Estimated by a model fitted to DFT

I4/m Ta4N5(001) on Fm-3m SrTe(100) | surrogate r²SCAN+rVV10 (remark: this method failed a lab check: work of separation) | work of separation per unit area: 1.04 J/m2
Ru7B3(0001) on a LaCd(100) substrate | surrogate r²SCAN+rVV10 | work of separation per unit area: 3.98 J/m2
Zr9S2(001) on a TiRe(100) substrate | surrogate r²SCAN+rVV10 | work of separation per unit area: 5.78 J/m2
TiB2(10-11) on a CuAl2(211) substrate | surrogate r²SCAN+rVV10 | work of separation per unit area: 2.86 J/m2
Sr(10-10) on a V3Sn(100) substrate | surrogate r²SCAN+rVV10 | work of separation per unit area: 1.83 J/m2
Al(111) on TiAl-ended Ti3AlN(111) (antiperovskite structure) | surrogate r²SCAN+rVV10 (remark: this method has passed no lab check, and failed one on pairs that react) | interface separation energy: 3.16 J/m2
P63/mcm Y5Ge3(10-10) on P42/mnm GeO2(110) | surrogate r²SCAN+rVV10 (remark: this method failed a lab check: work of separation) | work of separation per unit area: 2.76 J/m2
Fm-3m TaN(100) on F-43m BP(110) | surrogate r²SCAN+rVV10 (remark: this method failed a lab check: work of separation) | work of separation per unit area: 2.49 J/m2
MgO(100) on a ZnAl2Te4(100) substrate | surrogate r²SCAN+rVV10 | work of separation per unit area: 0.19 J/m2
Mo2N(101) on an YH2(110) substrate | surrogate r²SCAN+rVV10 | work of separation per unit area: 2.64 J/m2
Pt2Ge3(100) on a Li(110) substrate | surrogate r²SCAN+rVV10 | work of separation per unit area: 2.38 J/m2
interface between Na(110) and Y2SiO5(−111) (X2 oxyorthosilicate structure) | surrogate r²SCAN+rVV10 (remark: this method failed a lab check: a work of adhesion's change between two substrates) | interface separation energy: 0.79 J/m2
V3Ge(110) on a TaO2(110) substrate | surrogate r²SCAN+rVV10 | work of separation per unit area: 3.28 J/m2
MgB2(10-11) on a rhombohedral Ga2O3(0001) substrate | surrogate r²SCAN+rVV10 (remark: this method failed a lab check: work of separation) | work of separation per unit area: 1.91 J/m2
P43212 Cu2S(102) on Fm-3m TmN(100) | surrogate r²SCAN+rVV10 | work of separation per unit area: 1.26 J/m2
BaAg2(112) on a RuO2(100) substrate | surrogate r²SCAN+rVV10 | work of separation per unit area: 2.35 J/m2
rock-salt NbN(100) on a W5Si3(100) substrate | surrogate r²SCAN+rVV10 | work of separation per unit area: 2.03 J/m2
Ti5Se4(110) on a BaMg2P2(10-11) substrate | surrogate r²SCAN+rVV10 (remark: this method failed a lab check: work of separation) | work of separation per unit area: 0.78 J/m2
interface between Ca(001) and Mo-terminated Mo2B(001) (CuAl2 structure) | surrogate r²SCAN+rVV10 (remark: this method has passed no lab check, and failed one on pairs that react) | interface separation energy: 2.29 J/m2
P63/mmc Er(0001) on Pnma Nb2C(201) | surrogate r²SCAN+rVV10 | work of separation per unit area: 3.65 J/m2
Pr(0001) on a GaPO4(0001) substrate | surrogate r²SCAN+rVV10 (remark: this method failed a lab check: work of separation) | work of separation per unit area: 2.93 J/m2
Nb2GaC(0001) on a Pb(100) substrate | surrogate r²SCAN+rVV10 | work of separation per unit area: 2.52 J/m2
Ta(110) on SiO2(001) (α-cristobalite structure) | surrogate r²SCAN+rVV10 (remark: this method failed a lab check: a work of adhesion's change between two substrates) | interface separation energy: 2.98 J/m2
TaO2(100) on a ScAlO3(110) substrate | surrogate r²SCAN+rVV10 (remark: this method failed a lab check: work of separation) | work of separation per unit area: 1.77 J/m2